A fitted model's guesses for possibly hypothetical materials.

Formula & Functional & Remark & Result \\
\hline
β-(Al$_{0.75}$In$_{0.25}$)$_{2}$O$_{3}$/β-(Al$_{0.625}$Ga$_{0.375}$)$_{2}$O$_{3}$ heterojunction on β-Al$_{1.25}$Ga$_{0.75}$O$_{3}$(010) & an ML model of a dielectric-dependent hybrid + SOC & this method failed a lab check & VBO (β-Al$_{1.5}$In$_{0.5}$O$_{3}$ relative to β-Al$_{1.25}$Ga$_{0.75}$O$_{3}$) -0.12 eV \\
Ca$_{0.5}$Pb$_{0.5}$ZrO$_{3}$/Ba$_{0.5}$Sr$_{0.5}$TiO$_{3}$ heterojunction on KNbO$_{3}$(001) & an ML model of a dielectric-dependent hybrid + SOC & this method failed a lab check & VBO (Ca$_{0.5}$Pb$_{0.5}$ZrO$_{3}$ relative to Ba$_{0.5}$Sr$_{0.5}$TiO$_{3}$) 0.76 eV \\